These calculated values have been blurred a little, so none is exact.

Q: What is the approximate r²SCAN E_rel (lowest found at r = 5.67 Å, q = +3, zero at the nearest pair) for a tin–arsenic defect pair (Sn_Ga–As_Ga) in zinc-blende GaAs (F4̄3m, #216)? A: about 0.00 eV.
Q: What is the approximate r²SCAN E_rel (lowest found at r = 4.77 Å, q = -1, zero at the nearest pair) for a magnesium–fluorine defect pair (Mg_Hf–F_O) in HfZrO₄ (Pc, #7, compositionally ordered alloy)? A: about 0.42 eV.
Here the E_rel (lowest found at r = 4.77 Å, q = 0, zero at the nearest pair) for a phosphorus–fluorine defect pair (P_S–F_S) in 2H-MoS₂ is given by approximate r²SCAN as 0.38 eV.
For F on O's site next to Ta on Sn's site in rutile SnO2 (P42/mnm), we find the approximate r²SCAN E_rel (lowest found at r = 4.67 Å, q = +2, zero at the nearest pair) to be about 0.0 eV.
The value we adopt for the approximate r²SCAN E_rel (lowest found at r = 4.52 Å, q = +1, zero at the nearest pair) of Sc on Hf's site next to a vacancy of O in monoclinic HfO2 (P21/c) is 0.4 eV.
Property: E_rel (lowest found at r = 4.47 Å, q = +2, zero at the nearest pair); system: a silicon–hafnium defect pair (Si_Ga–Hf_Ga) in beta-Ga₂O₃ (C2/m, #12); approximate r²SCAN value: -0.19 eV.
Here the E_rel (lowest found at r = 4.37 Å, q = -1, zero at the nearest pair) for B on Al's site next to Mg on Al's site in wurtzite AlN (P63mc) is given by approximate r²SCAN as about -0.09 eV.
In this work, the E_rel (lowest found at r = 5.45 Å, q = -2, zero at the nearest pair) for a magnesium–magnesium defect pair (Mg_Ga–Mg_Ga) in zinc-blende GaP (F4̄3m, #216) at the approximate r²SCAN level is -0.18 eV.
Approximate r²SCAN E_rel (lowest found at r = 5.23 Å, q = +2, zero at the nearest pair) for a germanium–fluorine defect pair (Ge_Y–F_O) in cubic Y₂O₃: about 0.73 eV.
